Surrogate-model predictions

| Formula | Symmetry | Case | Functional | Result |
|---|---|---|---|---|
| wurtzite GaN | P63mc | Sc on Ga's site next to Se on N's site | ML-HSE06 | binding energy (Fermi level at the conduction band minimum, isolated defects minus complex) -0.03 eV |
| baddeleyite-type hafnium oxide | - | (Fe(i)–Na(i)) defect complex | estimated HSE06 | binding energy (neutral defects, isolated defects minus complex) 0.55 eV |